Estimates, from a fitted model

For each compound: ML-estimated band gap [eV]; ML-estimated Debye temperature θ_D [kelvins]
K0.6Cs1.4AsH5O6 | 5.2 236
InSb2S4Cl0.94F0.06 | 1.8 209
Ba4MoN4Cl2 | 2.5 207
SnZnSrS4 | 2.9 257
Ni0.05Ag1.95PdO2 | 0.25 195
Nb0.6Ta0.4Cl2 | 0.9 219
CuIn3GeSe7 | 1.3 203
Zr0.45Ta1.55N3.03O0.12 | 1.5 486
SnCs2H3Br3 | 4.0 126
Na6Mg2C4S0.99I0.01O16 | 6.2 478
Pr4TiS4O4 | 1.2 325
In0.6Sb1.4Se3 (Pnma, No. 62) | 1.1 175
FeSe0.92S0.08 | 0.77 211
YCuSe4 | 1.1 248
Ga0.97Al0.03N (P63mc, No. 186) | 3.4 632
In0.8Ga0.2P | 1.6 323